Please note that all values here are machine-learned estimates of the indicated method's results, not actual calculations or measurements. Some random noise has been added.

In surrogate HSE06, the binding energy associated with the first-neighbour pair formed by a single Si atom replacing Ce and a single Zn interstitial in CeO2 (Fm-3m) (remark: all defects neutral) is 2.4 eV.
If surrogate HSE06 is used for a complex of one Sr atom in place of a host C atom and Mo on the C sublattice at nearest-neighbour separation in diamond, the resulting binding energy (drop in energy from two distant neutral defects to one neutral pair) is 3.1 eV.
For the binding energy (cost of moving the two defects far apart, all species neutral) of interstitial Au and the Al interstitial side by side in SiO2, surrogate HSE06 yields 3.6 eV.
The entry for the Ag(001)-on-fluorite-type CaF2(111) interface carrying an amount of Cl equivalent to 0.45 ML (remark: this method failed a lab check: a work of adhesion's change between two substrates) records the surrogate r2SCAN+rVV10 relaxed separation work (lower of the values for leaving the impurity on the film or on the substrate) as 0.4 J/m².
Surrogate HSE06 | a pair of adjacent defects in zinc-blende ZnS comprising a single Mn atom replacing Zn and Cd at a site normally held by Zn | pair stabilization energy (energy saved by combining two neutral defects into a neutral complex) | about 1.1 eV
